ML-r²SCAN+rVV10 gives monoclinic Sr6SeS3Br2 (C2/m, #12) an average interband dielectric loss factor ε″ over the 800–2500 nm band of 1.5.
ML-r²SCAN+rVV10 and r²SCAN gives trigonal AsH (P-3m1, #164) a total infrared intensity of 185 km/mol.